# Values estimated by a neural network for materials that may not exist (not first-principles results)

## Th3Pd3Sb4 (space group I-43d)
ML-HSE results
predicted E_gap: 0.97 eV

## Ge1 S3 V1 (space group Pnma)
ML-HSE results
predicted E_gap: 1.21 eV

## Ag4 Ho1 O8 Pd3 (space group C2/m)
ML-HSE results
remark: 4f levels left out
predicted E_gap: 0.05 eV

## Mg3 O2 Se1 (space group P63/mcm)
ML-HSE results
predicted E_gap: 3.32 eV

## Ge3 P1 V12 (space group Pmmm)
ML-HSE results
predicted E_gap: 0.00 eV

## As1 N3 Sr1 Zn1 (space group Cc)
ML-HSE results
predicted E_gap: 3.45 eV

## Hf1 O6 Sc1 W1 (space group P42nm)
ML-HSE results
predicted E_gap: 2.04 eV

## Mn4 P2 Y1 (space group P42/mnm)
ML-HSE results
predicted E_gap: 0.00 eV

## H2 Sr1 (space group Pnma)
ML-GW (G0W0@r²SCAN) results
predicted E_gap: 5.30 eV

## C24H30Ho2O18P6 (space group P-1)
ML-DD-RSH-CAM with spin-orbit coupling results
remark: 4f levels left out
predicted E_gap: 6.94 eV

## Li4RaSr2 (space group R-3m)
ML-HSE results
predicted E_gap: 0.00 eV

## ZnMg7(SCN)8F8 (space group Cm)
ML-evGW0 results
predicted E_gap: 6.25 eV

## Al1 As2 Cs1 O7 (space group P-1)
ML-HSE results
predicted E_gap: 5.50 eV

## C12H14N8S2 (space group C2/c)
ML-HSE results
predicted E_gap: 4.09 eV

## Nb3 O9 Pr1 (space group P21/c)
ML-HSE results
remark: 4f levels left out
predicted E_gap: 4.25 eV

## Ag2 Ga2 S3 Se1 (space group C2)
ML-DD-RSH-CAM with spin-orbit coupling results
predicted E_gap: 2.55 eV